Estimates for ideal, clean interfaces

formula & method & remark & result \\
\hline
tetragonal SnO₂(101)/tetragonal ScPO₄(110) junction & surrogate r2SCAN+rVV10 & - & work per unit area to separate the interface into two free surfaces 1.4 J m-2 \\
P4/mbm KAlF4(102) on C2/m As2Te3(100) & surrogate r2SCAN+rVV10 & - & work per unit area to separate the interface into two free surfaces 0.2 J m-2 \\
cubic CeO₂(111)/trigonal Li₂ZrF₆(101̄1) junction & surrogate r2SCAN+rVV10 & - & work per unit area to separate the interface into two free surfaces 0.7 J m-2 \\
antifluorite K₂S(110)/tetragonal InGaSb₂(112) [zincblende (110)] junction & surrogate r2SCAN+rVV10 & - & work per unit area to separate the interface into two free surfaces 0.4 J m-2 \\
Li₂CO₃(001) (zabuyelite type)/Ce(111) interface & surrogate r2SCAN+rVV10 & this method failed a lab check: a work of adhesion's change between two substrates & reversible work per unit area to separate the interface into two free surfaces 0.5 J m-2 \\
cubic V₃Sb(100)/cubic Ge(111) junction & surrogate r2SCAN+rVV10 & this method failed a lab check: work of separation & work per unit area to separate the interface into two free surfaces 2.8 J m-2 \\
hexagonal WN(0001)/hexagonal perovskite Ba₅Nb₄O₁₅(0001) junction & surrogate r2SCAN+rVV10 & this method failed a lab check: work of separation & work per unit area to separate the interface into two free surfaces 1.2 J m-2 \\
Pmmn CuTe(001) on Pm-3m TiIr3(111) & surrogate r2SCAN+rVV10 & - & work per unit area to separate the interface into two free surfaces 1.7 J m-2 \\
rhombohedral NiS(112̄0)/cubic Fe₃O₄(100) junction & surrogate r2SCAN+rVV10 & - & work per unit area to separate the interface into two free surfaces 1.5 J m-2 \\
Bi₂O₃(010) (bismite type)/V(110) interface & surrogate r2SCAN+rVV10 & this method failed a lab check: a work of adhesion's change between two substrates & reversible work per unit area to separate the interface into two free surfaces 2.2 J m-2 \\
cubic FeRh(100)/fcc Cu(110) junction & surrogate r2SCAN+rVV10 & - & work per unit area to separate the interface into two free surfaces 3.5 J m-2 \\
Fm-3m Rh(111) on P212121 BeO2H2(101) & surrogate r2SCAN+rVV10 & this method failed a lab check: work of separation & work per unit area to separate the interface into two free surfaces 0.6 J m-2 \\
trigonal Co₂AlSi₂(0001)/delafossite PtCoO₂(0001) junction & surrogate r2SCAN+rVV10 & - & work per unit area to separate the interface into two free surfaces 5.6 J m-2 \\
bcc W(100)/cubic LiCl(100) junction & surrogate r2SCAN+rVV10 & this method failed a lab check: work of separation & work per unit area to separate the interface into two free surfaces 0.7 J m-2 \\
I4/mmm TiGa3(101) on Pnma NiGe(001) & surrogate r2SCAN+rVV10 & - & work per unit area to separate the interface into two free surfaces 2.8 J m-2 \\
cubic Si(110)/cubic BaO(100) junction & surrogate r2SCAN+rVV10 & - & work per unit area to separate the interface into two free surfaces 1.1 J m-2 \\
cubic HfRu(111)/orthorhombic YGe₃(001) junction & surrogate r2SCAN+rVV10 & - & work per unit area to separate the interface into two free surfaces 3.6 J m-2 \\
cubic LuRh₂(110)/cubic Y₂O₃(110) junction & surrogate r2SCAN+rVV10 & this method failed a lab check: work of separation & work per unit area to separate the interface into two free surfaces 1.8 J m-2 \\
Nb₂O₅(110) (B-type pentoxide type)/Zn(0001) interface & surrogate r2SCAN+rVV10 & this method failed a lab check: a work of adhesion's change between two substrates & reversible work per unit area to separate the interface into two free surfaces 0.7 J m-2 \\
P-3m1 NiTe2(0001) on Pnma Cr3C2(001) & surrogate r2SCAN+rVV10 & - & work per unit area to separate the interface into two free surfaces 2.3 J m-2 \\
P-3m1 Ta2C(0001) on R3c BiAlO3(11-20) & surrogate r2SCAN+rVV10 & this method failed a lab check: work of separation & work per unit area to separate the interface into two free surfaces 3.8 J m-2 \\
cubic LaS(100)/tetragonal Ta₂Ni(110) junction & surrogate r2SCAN+rVV10 & - & work per unit area to separate the interface into two free surfaces 2.8 J m-2 \\
tetragonal V₅Si₃(100)/cubic YNiBi(110) junction & surrogate r2SCAN+rVV10 & this method failed a lab check: work of separation & work per unit area to separate the interface into two free surfaces 2.7 J m-2 \\
cubic CdTe(110)/cubic BAs(110) junction & surrogate r2SCAN+rVV10 & - & work per unit area to separate the interface into two free surfaces 0.7 J m-2 \\
hexagonal NbB₂(0001)/rhombohedral NiS(112̄0) junction & surrogate r2SCAN+rVV10 & - & work per unit area to separate the interface into two free surfaces 3.8 J m-2 \\
hexagonal Hf₅Si₃(0001)/AlB2-type YSi₂(101̄1) junction & surrogate r2SCAN+rVV10 & - & work per unit area to separate the interface into two free surfaces 2.8 J m-2 \\
tetragonal LaCuOS(001)/tetragonal CaMoO₄(001) junction & surrogate r2SCAN+rVV10 & - & work per unit area to separate the interface into two free surfaces 0.7 J m-2 \\
bcc Cs(100)/cubic CsPbBr₃(100) junction & surrogate r2SCAN+rVV10 & this method failed a lab check: work of separation & work per unit area to separate the interface into two free surfaces 0.6 J m-2 \\
cubic Fe(111)/hexagonal ScTe(101̄0) junction & surrogate r2SCAN+rVV10 & - & work per unit area to separate the interface into two free surfaces 2 J m-2 \\
cubic LaPb₃(100)/tetragonal Sr₃Ti₂O₇(001) junction & surrogate r2SCAN+rVV10 & this method failed a lab check: work of separation & work per unit area to separate the interface into two free surfaces 0.8 J m-2 \\
P63/mmc Ti2GaN(0001) on Fm-3m BaSe(100) & surrogate r2SCAN+rVV10 & this method failed a lab check: work of separation & work per unit area to separate the interface into two free surfaces 1.4 J m-2 \\
ReB₂(112̄0) (rhenium diboride type)/Tl(0001) interface & surrogate r2SCAN+rVV10 & this method has passed no lab check, and failed one on pairs that react & reversible work per unit area to separate the interface into two free surfaces 2 J m-2 \\